Estimates for ideal, clean interfaces

- film of Ru (0001) on In (001): surrogate r²SCAN+rVV10 W_sep 2.95 J m⁻²
- film of Ni3Sn4 (20-1) on Pr2O2S (0001): surrogate r²SCAN+rVV10 (remark: this method failed a lab check: work of separation) W_sep 0.92 J m⁻²
- film of Ti2O3 (0001) on ZrCoBi (110): surrogate r²SCAN+rVV10 (remark: this method failed a lab check: work of separation) W_sep 2.25 J m⁻²
- film of ThN (100) on NdCd (110): surrogate r²SCAN+rVV10 W_sep 1.8 J m⁻²
- film of CaSe (100) on LuNiSb (110): surrogate r²SCAN+rVV10 W_sep 0.78 J m⁻²
- film of TiRu (100) on RuTe2 (110): surrogate r²SCAN+rVV10 (remark: this method failed a lab check: work of separation) W_sep 3.39 J m⁻²
- film of HfTe2 (0001) on Ti4O5 (101): surrogate r²SCAN+rVV10 W_sep 1.53 J m⁻²
- Y (0001) in contact with ZnO (10−10): surrogate r²SCAN+rVV10 (remark: this method failed a lab check: a work of adhesion's change between two substrates) W_sep 2.42 J m⁻²
- film of TiB2 (10-12) on cubic PbTiO3 (100): surrogate r²SCAN+rVV10 (remark: this method failed a lab check: work of separation) W_sep 2.66 J m⁻²
- film of K2S3 (100) on RbHoO2 (10-14): surrogate r²SCAN+rVV10 W_sep 0.4 J m⁻²
- film of Nb2C (100) on Cu3Al (100): surrogate r²SCAN+rVV10 W_sep 3.12 J m⁻²
- Nb (110) in contact with NiSi (111): surrogate r²SCAN+rVV10 (remark: this method has passed no lab check, and failed one on pairs that react) W_sep 4.21 J m⁻²